{"formula": "CaDy₇GaAl₇O₂₄", "sg": "R3", "case": "(101̄0) surface plane", "xc": "ML-r2SCAN meta-GGA", "surface energy [J/m^2]": 1.63}